Formula & Symmetry & Method & Result \\
\hline
Cu$_3$Ge$_4$SnY$_2$ & #115 & ML-DFT (r2SCAN) & plasma frequency 3.96 eV \\
Cu$_3$MgY$_2$ & #164 & ML-DFT (r2SCAN) & plasma energy in r2SCAN 3.77 eV \\
AgGeLiS$_3$ & #14 & ML-r²SCAN+rVV10 & formation energy -0.64 eV/atom \\
LaN(100) on a Bi$_2$Se$_3$(0001) substrate & - & ML-r²SCAN+rVV10 with HSE06 band edges & valence offset (film less substrate) 0.83 eV \\